hexagonal LiNi5Si3 (P63/mcm, no. 193) was studied in ML-r2SCAN, where its colour CIELAB (L*) equals 74.3. Within ML-r2SCAN, the (001) face of monoclinic ZnAlSiO4(OH) (P21/c, no. 14) (from the bulk band edges) is found to have an electron affinity of 2.90 eV. orthorhombic C10H16O4P2 (Pbcm, no. 57) was studied in ML-r2SCAN+rVV10 shifted to the HSE06 gap, where its refractive index at 589 nm equals 1.67. Within ML-r2SCAN shifted to the HSE06 gap, rhombohedral Ba2NdSbO6 (R-3, no. 148) is found to have an onset of direct absorption at 1 per μm of 6.22 eV. orthorhombic V3Zn2Si3 (Cmcm, no. 63) was studied in ML-r2SCAN, where its lowest plasmon equals 19.3 eV. monoclinic CrUSe4 (P21/m, no. 11) was studied in ML-r2SCAN+rVV10, where its estimated band gap with spin-orbit coupling equals 0.06 eV. triclinic Fr6VAs2H3O12 (P-1, no. 2) was studied in ML-r2SCAN shifted to the HSE06 gap, where its Abbe number equals 48.5. Within ML-r2SCAN, tetragonal Ti3Cu12Ru (P4/mmm, no. 123) is found to have a resistivity times mean free path of 16.7 ×10⁻¹⁶ Ω m². Within ML-r2SCAN+rVV10 with HSE06 band edges, I4122 CdAs2(110) on Pca21 ZrO2(110) is found to have a conduction offset (film less substrate) of -1.47 eV. Within ML-r2SCAN, orthorhombic K2Sb(SO4)F3 (P212121, no. 19) is found to have a volume of 16.4 Å³/atom. Within ML-r2SCAN+rVV10, a-S0.41Se0.3Ga0.29 (remark: a learned potential made the glass) is found to have a mean bond length of 2.322 Å. Within ML-r2SCAN, monoclinic La6Ti2FeNi12Sn9 (Pm, no. 6) is found to have an interband ε2 (3 eV) of 13.2.